According to ML-r2SCAN+rVV10, a Mg(0001)/β-gallia-structured Ga2O3(010) stack (remark: this method failed a lab check) has a work of separation (WoS) of 2.35 J/m².

According to ML-r2SCAN+rVV10, a CuZn(110)/KCl(110) stack (remark: this method failed a lab check) has a work of separation (WoS) of 0.35 J/m².

According to ML-r2SCAN+rVV10, a TiN(001)/YOF(0001) stack (remark: this method failed a lab check) has a work of separation (WoS) of 0.47 J/m².

At the ML-r2SCAN+rVV10 level, an AgMg(110)/YSi(111) stack (remark: this method failed a lab check) shows a work of separation (WoS) of 1.73 J/m².

According to ML-r2SCAN+rVV10, a Cu3Au(111)/B-terminated TiB2(0001) stack (remark: this method failed a lab check) has a work of separation (WoS) of 3.57 J/m².

According to ML-r2SCAN+rVV10, a Ni(111)/MoC(10−11) stack (remark: this method failed a lab check) has a work of separation (WoS) of 4.10 J/m².

At the ML-r2SCAN+rVV10 level, a TiN(001)/Pt2Si(112) stack (remark: this method failed a lab check) shows a work of separation (WoS) of 1.92 J/m².

According to ML-r2SCAN+rVV10, an In(101)/YVO4(110) stack (remark: this method failed a lab check) has a work of separation (WoS) of 0.42 J/m².

At the ML-r2SCAN+rVV10 level, a Nb(110)/HfC(001) stack (remark: this method failed a lab check) shows a work of separation (WoS) of 3.29 J/m².

According to ML-r2SCAN+rVV10, an Y(0001)/WB(112) stack (remark: this method failed a lab check) has a work of separation (WoS) of 3.62 J/m².

According to ML-r2SCAN+rVV10, an Al(111)/VB(101) stack (remark: this method failed a lab check) has a work of separation (WoS) of 3.32 J/m².

At the ML-r2SCAN+rVV10 level, a Cu(111)/HfC(001) stack (remark: this method failed a lab check) shows a work of separation (WoS) of 2.50 J/m².